Estimated by a model fitted to DFT

Q: What does ML-r²SCAN+rVV10 give for I4/mmm SrGa4(112) on P4/mmm TiAl(110)?
A: The W_sep is 2.16 J/m2.

Q: What does ML-r²SCAN+rVV10 give for gallium phosphide (100) (F-43m)/barium hexafluorostannate (10-10) (R-3)?
A: The W_sep is 0.39 J/m2.

Q: What does ML-r²SCAN+rVV10 give for cobalt digermanide (110) (Cmce)/Cs2HgO2(110) (I4/mmm) (remark: this method failed a lab check: work of separation)?
A: The W_sep is 0.96 J/m2.

Task: estimate the ML-r²SCAN+rVV10 result for IrGe(001) (Pnma)/potassium tetrachloropalladate(II) (201) (P4/mmm) (remark: this method failed a lab check: work of separation).
Answer: W_sep 0.48 J/m2